| formula | symmetry | system | theory | remark | result |
|---|---|---|---|---|---|
| La7MgZn6Cu3 | Immm, #71 | - | ML-r²SCAN | - | energy of formation -0.24 eV/atom |
| LaZrP2 | Pm-3n, #223 | - | ML-r2SCAN+rVV10 | - | shear modulus 61 GPa |
| Tl6N3S4Br | Pnma, #62 | - | ML-HSE | - | estimated band gap 1.48 eV |
| Sb | R-3m, #166 | isolated Ba solute atom | ML-r2SCAN+rVV10 | - | heat of solution from its element -1.12 eV |
| Ti2YN | P63/mmc | (20-21) surface | ML-GGA-PBEsol | - | work function 3.41 eV |
| Si10H11Cl4CuP3 | P-1 | - | ML-r2SCAN+rVV10 | - | estimated band gap 1.63 eV |
| LuBiSe3 (2L) | - | - | ML-r2SCAN+rVV10 | this method failed a lab check | work of separation 0.282 J/m² |
| ordered Sr0.4Ca0.6AgP | Pnma, #62 | - | ML-r²SCAN | - | bulk modulus 66 GPa |
| amorphous Mg53Al47 oxynitride with 11% N | - | - | an ML model of a learned potential | - | density 2.88 g/cm³ |
| GeSi2N4 | P-3m1, #164 | Al-for-Si substitution | ML-HSE | further charges may be stable | transition level above valence band (+1/0) 0.01 eV |
| Sr2ZnN2(001)/InAs(110) stack | - | - | ML-r2SCAN+rVV10 with HSE06 band edges | - | valence offset (film less substrate) 0.34 eV |
| K7BaLu2B15O30 | R32, #155 | - | ML-r²SCAN | - | hole mass 4.4 m_e |